Machine-learning estimates, not calculations

perovskite KMgH3(100) deposited on defect chalcopyrite ZnAl2Se4(001) was studied in ML-r2SCAN+rVV10, where its work of interfacial separation equals 1.11 J m-2.
Within ML-r2SCAN+rVV10, P63/mmc YCuO2(10-10) on I-42d CaGeN2(110) is found to have a work of interfacial separation of 1.52 J m-2.
Be(0001) on top of CdF2(110) was studied in ML-r2SCAN+rVV10 (remark: this method failed a lab check: a work of adhesion's change between two substrates), where its work of separation (WoS) equals 1.3 J m-2.
Within ML-r2SCAN+rVV10, hexagonal Ru7B3(0001) deposited on fcc Cu(100) is found to have a work of interfacial separation of 3.83 J m-2.
Within ML-r2SCAN+rVV10, α-Ta(110) deposited on cubic SrF2(111) (remark: this method failed a lab check: work of separation) is found to have a work of interfacial separation of 0.73 J m-2.
Mg(0001) on Al2O3(100) (β-gallia structure) was studied in ML-r2SCAN+rVV10 (remark: this method failed a lab check: a work of adhesion's change between two substrates), where its work of separation (WoS) equals 0.33 J m-2.
triclinic Fe3Al2Si3(001) deposited on tetragonal La2O2Te(101) was studied in ML-r2SCAN+rVV10, where its work of interfacial separation equals 1.39 J m-2.
Within ML-r2SCAN+rVV10, cubic Si(100) deposited on perovskite KTaO3(100) is found to have a work of interfacial separation of 1.55 J m-2.
trigonal GaAsO4(0001) deposited on β-Zr2N2S(0001) was studied in ML-r2SCAN+rVV10, where its work of interfacial separation equals 1.71 J m-2.
Immm V3B4(001) on Pbam PbZrO3(001) was studied in ML-r2SCAN+rVV10 (remark: this method failed a lab check: work of separation), where its work of interfacial separation equals 3.68 J m-2.
Within ML-r2SCAN+rVV10, cubic AlP(110) deposited on orthorhombic MgTi2O5(110) is found to have a work of interfacial separation of 1.27 J m-2.
NiAs-type RhTe(10-10) deposited on cubic RbCl(110) was studied in ML-r2SCAN+rVV10 (remark: this method failed a lab check: work of separation), where its work of interfacial separation equals 0.22 J m-2.
hexagonal WC(11-20) deposited on hexagonal ScB2(0001) was studied in ML-r2SCAN+rVV10, where its work of interfacial separation equals 5.33 J m-2.
F-43m BP(110) on Fm-3m PbTe(100) was studied in ML-r2SCAN+rVV10, where its work of interfacial separation equals 0.85 J m-2.
Within ML-r2SCAN+rVV10, tetragonal Nb21S8(110) deposited on NiAs-type RhTe(10-10) is found to have a work of interfacial separation of 3.12 J m-2.
Within ML-r2SCAN+rVV10, α-Pt2Si(101) deposited on hexagonal PdTe(10-11) is found to have a work of interfacial separation of 1.94 J m-2.
Within ML-r2SCAN+rVV10, C15 PrMg2(111) deposited on β-MoTe2(001) is found to have a work of interfacial separation of 1.57 J m-2.
monoclinic Ta2Se3(10-1) deposited on cubic NbC(100) was studied in ML-r2SCAN+rVV10, where its work of interfacial separation equals 0.79 J m-2.
I4/mcm Hf2Si(101) on R-3m Ti5Al2C3(0001) was studied in ML-r2SCAN+rVV10, where its work of interfacial separation equals 3.65 J m-2.
tetragonal HfO2(001) deposited on fluorite ThO2(111) was studied in ML-r2SCAN+rVV10, where its work of interfacial separation equals 1.58 J m-2.
Pm-3n Mo3Ga(100) on P2/c ScTaO4(11-1) was studied in ML-r2SCAN+rVV10 (remark: this method failed a lab check: work of separation), where its work of interfacial separation equals 1.55 J m-2.
β′-TaRu(101) deposited on β-MoTe2(001) was studied in ML-r2SCAN+rVV10, where its work of interfacial separation equals 1.62 J m-2.
Within ML-r2SCAN+rVV10, P4/nmm CuMnAs(100) on Pm-3m TiIr3(100) is found to have a work of interfacial separation of 4.12 J m-2.
Within ML-r2SCAN+rVV10, Cmcm Nb2B3(010) on I-42m V3S(110) is found to have a work of interfacial separation of 4.76 J m-2.